Estimated by a model fitted to DFT

{"compound": "K2Te(110) grown on Sr4As2O(001)", "method": "ML-estimated r2SCAN+rVV10", "work of separation [J/m²]": 0.4}
{"compound": "TbMg(100) grown on TiRu(111)", "method": "ML-estimated r2SCAN+rVV10", "work of separation [J/m²]": 3.6}
{"compound": "F-43m BeTe(110) on Fd-3m MgAl2O4(100)", "method": "ML-estimated r2SCAN+rVV10", "work of separation [J/m²]": 2}
{"compound": "TlF(100) grown on NdN(100)", "method": "ML-estimated r2SCAN+rVV10", "work of separation [J/m²]": 0.6}
{"compound": "PrMg(100) grown on PbI2(0001) [4H polytype]", "method": "ML-estimated r2SCAN+rVV10", "remark": "this method failed a lab check: work of separation", "work of separation [J/m²]": 1.1}
{"compound": "K(110) grown on Ni2Si(100)", "method": "ML-estimated r2SCAN+rVV10", "work of separation [J/m²]": 1.4}
{"compound": "monoclinic MoTe2(001) grown on Fe3Al2Si3(001)", "method": "ML-estimated r2SCAN+rVV10", "remark": "this method failed a lab check: work of separation", "work of separation [J/m²]": 1.2}
{"compound": "Ag2BaS2(0001) grown on Cs2O(0001)", "method": "ML-estimated r2SCAN+rVV10", "work of separation [J/m²]": 0.4}
{"compound": "Ni3Se2(10-11) grown on CdGeAs2(100)", "method": "ML-estimated r2SCAN+rVV10", "remark": "this method failed a lab check: work of separation", "work of separation [J/m²]": 1.1}
{"compound": "Li3Sb(100) grown on Rb2HgO2(001)", "method": "ML-estimated r2SCAN+rVV10", "work of separation [J/m²]": 0.9}
{"compound": "YbSi2(10-11) grown on PtGe(101)", "method": "ML-estimated r2SCAN+rVV10", "work of separation [J/m²]": 2.2}
{"compound": "TbTe(100) grown on PbCl2(001)", "method": "ML-estimated r2SCAN+rVV10", "remark": "this method failed a lab check: work of separation", "work of separation [J/m²]": 0.7}
{"compound": "P63/mmc Tc(0001) on R-3c TeO3(0001)", "method": "ML-estimated r2SCAN+rVV10", "remark": "this method failed a lab check: work of separation", "work of separation [J/m²]": 5.5}
{"compound": "PbF2(110) grown on CaMg2Sb2(0001)", "method": "ML-estimated r2SCAN+rVV10", "work of separation [J/m²]": 1}
{"compound": "Ta2AlC(0001) grown on TaB2(0001)", "method": "ML-estimated r2SCAN+rVV10", "work of separation [J/m²]": 6.7}
{"compound": "I4/mmm MoSi2(110) on P4/nmm LaCuOS(101)", "method": "ML-estimated r2SCAN+rVV10", "remark": "this method failed a lab check: work of separation", "work of separation [J/m²]": 1.4}
{"compound": "NbAs(103) grown on CdTe(110)", "method": "ML-estimated r2SCAN+rVV10", "remark": "this method failed a lab check: work of separation", "work of separation [J/m²]": 0.5}
{"compound": "LiZn(100) grown on SrNb4O6(001)", "method": "ML-estimated r2SCAN+rVV10", "work of separation [J/m²]": 1.5}
{"compound": "Cu(110) grown on Cu6Sn5(110)", "method": "ML-estimated r2SCAN+rVV10", "work of separation [J/m²]": 2.6}
{"compound": "F-43m BeSe(110) on Ia-3 Dy2O3(110)", "method": "ML-estimated r2SCAN+rVV10", "work of separation [J/m²]": 1.8}
{"compound": "YGe(001) grown on SrMg(111)", "method": "ML-estimated r2SCAN+rVV10", "work of separation [J/m²]": 1.5}
{"compound": "OsAs2(010) grown on ThSiO4(110)", "method": "ML-estimated r2SCAN+rVV10", "work of separation [J/m²]": 1.3}
{"compound": "TmIn3(110) grown on RuSb2(101)", "method": "ML-estimated r2SCAN+rVV10", "remark": "this method failed a lab check: work of separation", "work of separation [J/m²]": 2}
{"compound": "t-ZrO2(101) grown on CaCrO4(100)", "method": "ML-estimated r2SCAN+rVV10", "work of separation [J/m²]": 1}
{"compound": "TaGe2(0001) grown on AuSn(10-10)", "method": "ML-estimated r2SCAN+rVV10", "work of separation [J/m²]": 1.7}
{"compound": "V(110) grown on PbClF(001)", "method": "ML-estimated r2SCAN+rVV10", "remark": "this method failed a lab check: work of separation", "work of separation [J/m²]": 1.4}
{"compound": "ZrW2(110) grown on Zr2Se(100)", "method": "ML-estimated r2SCAN+rVV10", "work of separation [J/m²]": 2.8}
{"compound": "Ti3AlN(100) grown on Ag3PO4(100)", "method": "ML-estimated r2SCAN+rVV10", "remark": "this method failed a lab check: work of separation", "work of separation [J/m²]": 3.1}
{"compound": "Zr2Si(211) grown on CsPbF3(110)", "method": "ML-estimated r2SCAN+rVV10", "remark": "this method failed a lab check: work of separation", "work of separation [J/m²]": 1.2}
{"compound": "Cmc21 WP2(010) on Cmcm InI(001)", "method": "ML-estimated r2SCAN+rVV10", "remark": "this method failed a lab check: work of separation", "work of separation [J/m²]": 0.4}
{"compound": "FePt(001) grown on PtAs2(100)", "method": "ML-estimated r2SCAN+rVV10", "remark": "this method failed a lab check: work of separation", "work of separation [J/m²]": 3.1}
{"compound": "La(111) on LaInO3(010) (orthorhombic perovskite structure)", "method": "ML-estimated r2SCAN+rVV10", "remark": "this method failed a lab check: a work of adhesion's change between two substrates", "work of separation [J/m²]": 3.9}